{"formula": "amorphous Ta–Ti–B (58 at.% Ta, 13 at.% Ti and 29 at.% B)", "xc": "ML-r2SCAN", "remark": "a learned potential made the glass; the modulus is about 15% above a fully relaxed glass's", "Young's modulus [GPa]": 205}
{"formula": "amorphous Ge–Te–S (14 at.% Ge, 37 at.% Te and 49 at.% S)", "xc": "ML-r2SCAN+rVV10", "remark": "a learned potential made the glass", "Young's modulus [GPa]": 16.6}
{"formula": "amorphous Fe–Ta–B (67 at.% Fe, 9 at.% Ta and 24 at.% B)", "xc": "ML-r2SCAN", "remark": "a learned potential made the glass; the modulus is about 15% above a fully relaxed glass's", "Young's modulus [GPa]": 187}
{"formula": "amorphous HfSiTaOx (Hf:Si:Ta = 77:12:11)", "xc": "ML-r2SCAN+rVV10", "remark": "a learned potential made the glass", "Young's modulus [GPa]": 132}